Calculated results with some random noise added

4H-SiC, one Ga atom in place of a host Si atom next to Mg on the Si sublattice
functional: approximate HSE06
charge transition level (-2/-3) below the conduction band minimum: 1.19 eV

β-Ga2O3, O vacancy in the first coordination shell of Sn at a site normally held by Ga
functional: approximate HSE06
remark: at or just beyond a band edge in HSE06
energy of the +1/-1 transition below the conduction band bottom: 0.07 eV

crystalline InGaZnO4, with Ga and Zn ordered in rows, empty O lattice site directly beside the V_In defect
functional: approximate HSE06
remark: the host may rearrange around v_In–v_O(+2); a lower state of v_In–v_O(+2) may be missing
CBM-referenced depth of ε(+2/0): 2.27 eV

quartz (SiO2) (P3221), P substituting for Si paired with the Si vacancy
functional: approximate HSE06
remark: P_Si–v_Si(-1) has rearranged away from the named sites; the host may rearrange around P_Si–v_Si(-1); P_Si–v_Si(-3) may not be converged
energy of the -1/-3 transition below the conduction band bottom: 2.34 eV